FeY (Pnma)
functional: ML-r²SCAN
plasma frequency: 1.82 eV

PdIr$_9$W$_2$ (P3m1)
functional: ML-r²SCAN
plasma frequency: 4.78 eV

CuScTi$_4$ (P4/mmm)
functional: ML-r²SCAN
plasma frequency: 3.01 eV

Pd$_4$Li$_3$Te (Im$\bar{3}$m)
functional: ML-r²SCAN+rVV10
plasma frequency: 4.63 eV

Ta6Ti3Al8Si4 (C2/m)
functional: ML-r²SCAN
plasma frequency: 2.67 eV

Se$_{14}$MoMn (P4/mmm)
functional: ML-r²SCAN
plasma frequency: 1.90 eV

Mn4AlBi3P (I41/a)
functional: ML-r²SCAN
plasma frequency: 2.43 eV

Sn$_2$SrBa$_2$N$_2$ (P2$_1$/m)
functional: ML-r²SCAN
plasma energy in r2SCAN: 2.22 eV

W5As2 (C2/c)
functional: ML-r²SCAN
plasma frequency: 2.84 eV

SGaAlAg (Pm)
functional: ML-r²SCAN
plasma frequency: 4.51 eV

InPd$_8$Ba$_3$ (C2)
functional: ML-r²SCAN
plasma frequency: 2.41 eV

Ti$_2$Al (P6$_3$/mmc)
functional: ML-r²SCAN
plasma frequency: 2.60 eV

Sn$_3$In$_4$Ag (Immm)
functional: ML-r²SCAN
plasma frequency: 7.52 eV

N4Ta5O15 (C2/m)
functional: ML-r²SCAN
plasma frequency: 1.27 eV

Co$_2$CaN$_4$ (I4/mmm)
functional: ML-r²SCAN
plasma frequency: 2.85 eV

RhCaAsF (P4/nmm)
functional: ML-r²SCAN
plasma frequency: 3.25 eV

Al$_5$Ni$_2$Ta (I4/mmm)
functional: ML-r²SCAN
plasma frequency: 3.70 eV

MnMgTi$_2$ (P4/mmm)
functional: ML-r²SCAN
plasma frequency: 3.28 eV

Ir$_5$VNb$_4$ (P4/mmm)
functional: ML-r²SCAN
plasma frequency: 6.53 eV

Pt$_2$LiLa$_4$ (C2/m)
functional: ML-r²SCAN
plasma frequency: 2.56 eV

CoAs$_2$P (R3m)
functional: ML-r²SCAN+rVV10
plasma frequency: 2.76 eV

VPtTe$_4$ (P2/m)
functional: ML-r²SCAN
plasma frequency: 2.34 eV

SnAl$_2$Mg$_3$ (P4/mmm)
functional: ML-r²SCAN
plasma frequency: 8.81 eV

Mg$_3$Ta$_4$Te (Pm)
functional: ML-r²SCAN+rVV10, from the Fermi surface
mean plasma frequency: 2.86 eV

Sn$_6$GeAs$_7$ (R$\bar{3}$)
functional: ML-r²SCAN
plasma frequency: 6.31 eV

Ca2Si3 (Cmcm)
functional: ML-r²SCAN
plasma frequency: 3.68 eV

PdCo$_2$Ta$_2$ (P4/mbm)
functional: ML-r²SCAN
plasma frequency: 2.96 eV

WCu5Al4 (P4/mmm)
functional: ML-r²SCAN
plasma frequency: 5.77 eV

InHf$_2$Mg$_2$La (P$\bar{3}$m1)
functional: ML-r²SCAN
plasma frequency: 2.81 eV

SnCuLa$_2$Te$_5$ (Cmc2$_1$)
functional: ML-r²SCAN+rVV10
plasma frequency: 1.76 eV

Ca$_2$La$_9$In$_4$As$_4$Pd$_4$ (Immm)
functional: ML-r²SCAN
plasma frequency: 1.77 eV

ZnPdTb (P$\bar{6}$2m)
functional: ML-r²SCAN
plasma frequency: 3.77 eV